Estimates for ideal, clean interfaces

NbO(100) (Pm-3m)/Li3Sb(100) (Fm-3m)
functional: estimated r2SCAN+rVV10
remark: this method failed a lab check: work of separation
ideal work of separation (W_sep): 1.4 J m-2